These calculated values have been blurred a little, so none is exact.

Method: approximate DFT-r2SCAN; property: binding energy (positive if they attract) (Sc_Hf(0) + Sr_Hf(+2) → Sc_Hf–Sr_Hf(+2)); structure: a Sc–Sr defect pair (Sc(Hf)–Sr(Hf)) in HfZrO4 (Pc, monoclinic, ordered alloy) (remark: the host may rearrange around Sc_Hf–Sr_Hf(+2); the host may rearrange around Sr_Hf(+2)); value: about 0.2 eV.
Note that the approximate PBE0 transition level above valence band (+1/-1) for a Ca–N defect pair (Ca(Y)–N(O)) in cubic Y2O3 (Ia-3, cubic) is about 2.5 eV.
The approximate DFT-HSE06 prediction for the binding energy (positive if they attract) (Mg_Al(+1) + Mg_Al(+1) → Mg_Al–Mg_Al(+2)) of a Mg–Mg defect pair (Mg(Al)–Mg(Al)) in rhombohedral LaAlO3 (R-3c, rhombohedral) (remark: the host may rearrange around Mg_Al–Mg_Al(+2)) is 0.55 eV.
Here the metastable transition level above valence band (-1/-2) for a C–O defect pair (C(N)–O(i)) in beta-Si3N4 is given by approximate DFT-r2SCAN as about 4.05 eV.
For reference, the approximate DFT-r2SCAN lowest energy found relative to the nearest pair (charge -1, 3.28 Å apart) for Ga on Al's site next to N on O's site in theta-Al2O3 (C2/m) is 0.20 eV.
The entry for migration of the Ni interstitial in BN (P63/mmc, hexagonal, hexagonal, q=0) records the approximate DFT-HSE06 migration barrier (within the (0 0 1) plane) as 0.19 eV.
The transition level below conduction band (-1/-2) obtained with approximate DFT-HSE06 for an Al–In defect pair (Al(Ge)–In(Ge)) in diamond-cubic Ge (Fd-3m, cubic) is about 0.60 eV.
The approximate r²SCAN+rVV10 with HSE06 band edges result for the electron barrier from the lower sheet into the upper of the 2D heterostructure SnO/BiOCl is about 2.5 eV.
